# Neural-network predictions for known or invented materials (not first-principles results)

With ML-r2SCAN, we obtain for the (101) surface of Mo7B2 (space group P4/mbm) a work function Φ of 4.3 eV.

With ML-r2SCAN, we obtain for cubic PtRu<sub>2</sub>Ta(110) surface (space group Fm-3m) a work function Φ of 4.6 eV.

Calculations on monoclinic Ni<sub>4</sub>Sc(100) surface (space group C2/m) with ML-r2SCAN yield a work function Φ of 4.2 eV.

With ML-r2SCAN, we obtain for hexagonal CoGeMn(10-10) surface (space group P6<sub>3</sub>/mmc) a work function Φ of 4.7 eV.